{"compound": "Er3CuSnS7", "space_group": "P63, #173", "system": "H_S", "method": "ML-r2SCAN with HSE06 band edges", "remark": "further charges may be stable; 4f levels left out", "transition level above valence band (0/-1) [eV]": 1.45}
{"compound": "Al2Ge2O7", "space_group": "C2/c, #15", "system": "Mg_Al", "method": "ML-HSE06", "remark": "further charges may be stable", "transition level above valence band (0/-1) [eV]": 1.27}
{"compound": "Cu3GaAl2Se6", "space_group": "C2, #5", "system": "N_Se", "method": "ML-DD-RSH-CAM", "remark": "further charges may be stable", "transition level above valence band (0/-1) [eV]": 0.80}
{"compound": "La3Mo4O16F", "space_group": "P-1, #2", "system": "Zr_La", "method": "ML-DD-RSH-CAM", "remark": "further charges may be stable", "transition level above valence band (0/-1) [eV]": 6.38}
{"compound": "YWN3", "space_group": "C2/c, #15", "system": "Mg_Y", "method": "ML-HSE06", "remark": "further charges may be stable", "transition level above valence band (0/-1) [eV]": 0.35}
{"compound": "ordered Ge0.5Si0.5O2", "space_group": "P3121, #152", "system": "N_O", "method": "ML-r2SCAN with HSE06 band edges", "remark": "further charges may be stable", "transition level above valence band (0/-1) [eV]": 3.59}
{"compound": "Ca(SCN)2", "space_group": "C2/c", "system": "Li on Ca's site", "method": "ML-r2SCAN with HSE06 band edges", "remark": "further charges may be stable", "transition level above valence band (0/-1) [eV]": 1.05}
{"compound": "Ac2Al4O9", "space_group": "Pbam, #55", "system": "Fe_Al", "method": "ML-HSE06", "remark": "further charges may be stable", "transition level above valence band (0/-1) [eV]": 3.88}
{"compound": "YTaO4", "space_group": "P2/c, #13", "system": "W_Ta", "method": "ML-HSE06", "remark": "further charges may be stable", "transition level above valence band (0/-1) [eV]": 4.64}
{"compound": "ZnGa2SiAs4", "space_group": "I-42m, #121", "system": "S_As", "method": "ML-r2SCAN with HSE06 band edges", "remark": "further charges may be stable", "transition level above valence band (0/-1) [eV]": 1.64}
{"compound": "K8TaSb7O24", "space_group": "R3, #146", "system": "W_Ta", "method": "ML-DD-RSH-CAM", "remark": "further charges may be stable", "transition level above valence band (0/-1) [eV]": 5.30}
{"compound": "CsRbGaAlSe4", "space_group": "C2, #5", "system": "Co_Ga", "method": "ML-r2SCAN+rVV10 with HSE06 band edges", "remark": "further charges may be stable", "transition level above valence band (0/-1) [eV]": 1.43}
{"compound": "Al5As3S3", "space_group": "Pmm2", "system": "S on Al's site", "method": "ML-r2SCAN with HSE06 band edges", "remark": "further charges may be stable", "transition level above valence band (0/-1) [eV]": 1.13}
{"compound": "AgInTeS", "space_group": "I212121, #24", "system": "V_S", "method": "ML-DD-RSH-CAM", "remark": "further charges may be stable", "transition level above valence band (0/-1) [eV]": 1.26}
{"compound": "FeAs4", "space_group": "C2221", "system": "N on As's site", "method": "ML-r2SCAN with HSE06 band edges", "remark": "further charges may be stable", "transition level above valence band (0/-1) [eV]": 1.10}
{"compound": "LaNbO4", "space_group": "P21/c", "system": "Nb vacancy", "method": "ML-HSE06", "remark": "further charges may be stable", "transition level above valence band (0/-1) [eV]": 1.87}
{"compound": "GeSe", "space_group": "Pnma, #62", "system": "N_Se", "method": "ML-r2SCAN+rVV10 with HSE06 band edges", "remark": "further charges may be stable", "transition level above valence band (0/-1) [eV]": 0.13}
{"compound": "Hf2RhIrAs2", "space_group": "Pm, #6", "system": "C_As", "method": "ML-r2SCAN with HSE06 band edges", "remark": "further charges may be stable", "transition level above valence band (0/-1) [eV]": 0.08}
{"compound": "ZrSnS3", "space_group": "Pnma, #62", "system": "N_S", "method": "ML-r2SCAN+rVV10 with HSE06 band edges", "remark": "further charges may be stable", "transition level above valence band (0/-1) [eV]": 0.03}
{"compound": "ordered Hf0.5Ti0.5O2", "space_group": "P-1, #2", "system": "Ag_Ti", "method": "ML-DD-RSH-CAM", "remark": "further charges may be stable", "transition level above valence band (0/-1) [eV]": 2.25}
{"compound": "Cu2HgIn2S5", "space_group": "Cm, #8", "system": "P_S", "method": "ML-r2SCAN with HSE06 band edges", "remark": "further charges may be stable", "transition level above valence band (0/-1) [eV]": 0.07}
{"compound": "Ra2Mg(BO3)2", "space_group": "R-3m, #166", "system": "Sr_Ra", "method": "ML-r2SCAN with HSE06 band edges", "remark": "further charges may be stable", "transition level above valence band (0/-1) [eV]": 5.43}
{"compound": "Ag2ZnSb2S5", "space_group": "Cm, #8", "system": "Zn_Sb", "method": "ML-DD-RSH-CAM", "remark": "further charges may be stable", "transition level above valence band (0/-1) [eV]": 0.25}
{"compound": "kesterite Ag2ZnSnS4", "system": "Mn_Sn", "method": "ML-HSE06", "remark": "further charges may be stable", "transition level above valence band (0/-1) [eV]": 0.55}
{"compound": "AlAs", "space_group": "F-43m", "system": "C on As's site", "method": "ML-HSE06", "remark": "further charges may be stable", "transition level above valence band (0/-1) [eV]": 0.07}
{"compound": "Ru(SeO3)2", "space_group": "P21/c", "system": "interstitial H", "method": "ML-HSE06", "remark": "further charges may be stable", "transition level above valence band (0/-1) [eV]": 2.13}
{"compound": "Ca2TaN3", "space_group": "C2/m, #12", "system": "C_N", "method": "ML-HSE06", "remark": "further charges may be stable", "transition level above valence band (0/-1) [eV]": 0.50}
{"compound": "NbNiGa", "space_group": "F-43m, #216", "system": "Fe_Ga", "method": "ML-r2SCAN+rVV10 with HSE06 band edges", "remark": "further charges may be stable", "transition level above valence band (0/-1) [eV]": 0.35}
{"compound": "Ca3Al2As4", "space_group": "C2/c, #15", "system": "Si_Al", "method": "ML-DD-RSH-CAM", "remark": "further charges may be stable", "transition level above valence band (0/-1) [eV]": 1.54}
{"compound": "fluorite CaF2", "system": "O_F", "method": "ML-PBE0", "remark": "further charges may be stable", "transition level above valence band (0/-1) [eV]": 5.37}
{"compound": "SiSeS", "space_group": "P21/c, #14", "system": "Sn_Se", "method": "ML-DD-RSH-CAM", "remark": "further charges may be stable", "transition level above valence band (0/-1) [eV]": 2.96}
{"compound": "Cd2ZnSe3", "space_group": "Imm2, #44", "system": "Li_Zn", "method": "ML-r2SCAN+rVV10 with HSE06 band edges", "remark": "further charges may be stable", "transition level above valence band (0/-1) [eV]": 0.04}